Surrogate-model predictions

formula; symmetry; case; method; remark; +1/0 level below the conduction band minimum [eV]
monoclinic HfO2; P21/c; nitrogen at an oxygen site paired with a missing oxygen atom; surrogate HSE06; shallow levels aren't counted; 1.65